Surrogate-model predictions

## Cu<sub>6</sub>Sn<sub>5</sub>(100)/Mo<sub>3</sub>Si(110) stack
surrogate r2SCAN+rVV10 results
interface separation energy: 3.8 J/m^2

## Ti<sub>3</sub>Al(0001)/KMgH<sub>3</sub>(110) stack
surrogate r2SCAN+rVV10 results
remark: this method failed a lab check: work of separation
interface separation energy: 1.97 J/m^2

## Pb(111)/ThRh<sub>3</sub>(100) stack
surrogate r2SCAN+rVV10 results
interface separation energy: 3.29 J/m^2

## PtGe(101)/ZrSi<sub>2</sub>(021) stack
surrogate r2SCAN+rVV10 results
interface separation energy: 2.68 J/m^2

## Al(001) deposited on bixbyite-structured In<sub>2</sub>O<sub>3</sub>(110)
surrogate r2SCAN+rVV10 results
remark: this method failed a lab check: a work of adhesion's change between two substrates
work of interfacial separation per unit area: 2.19 J/m^2

## PtP<sub>2</sub>(100)/MgO(100) stack
surrogate r2SCAN+rVV10 results
interface separation energy: 0.56 J/m^2

## MgCu<sub>2</sub>(111)/KErTe<sub>2</sub>(10-14) stack
surrogate r2SCAN+rVV10 results
remark: this method failed a lab check: work of separation
interface separation energy: 1.2 J/m^2

## W(110) on MgF2(110) (rutile structure)
surrogate r2SCAN+rVV10 results
remark: this method failed a lab check: a work of adhesion's change between two substrates
work of interfacial separation per unit area: 0.78 J/m^2

## R-3m RbSmO2(0001) on P42/nmc HfO2(101)
surrogate r2SCAN+rVV10 results
interface separation energy: 0.42 J/m^2

## CdSnAs<sub>2</sub>(110)/rhombohedral GeTe(11-20) stack
surrogate r2SCAN+rVV10 results
interface separation energy: 0.83 J/m^2

## Al(111)/PtGe<sub>2</sub>(110) stack
surrogate r2SCAN+rVV10 results
interface separation energy: 1.52 J/m^2

## Ta<sub>3</sub>Al<sub>2</sub>C(100)/HfSi<sub>2</sub>(010) stack
surrogate r2SCAN+rVV10 results
interface separation energy: 4.02 J/m^2

## Cmcm ZrGe2(001) on R-3c Ti2O3(11-20)
surrogate r2SCAN+rVV10 results
interface separation energy: 1.43 J/m^2

## Fm-3m Yb(111) on Pnma Ca2Ge(100)
surrogate r2SCAN+rVV10 results
remark: this method failed a lab check: work of separation
interface separation energy: 1.06 J/m^2

## Nb<sub>5</sub>Te<sub>4</sub>(110)/TaN(10-10) (P-6m2) stack
surrogate r2SCAN+rVV10 results
interface separation energy: 0.79 J/m^2

## ThRh<sub>3</sub>(110)/CuGaS<sub>2</sub>(101) stack
surrogate r2SCAN+rVV10 results
remark: this method failed a lab check: work of separation
interface separation energy: 2.33 J/m^2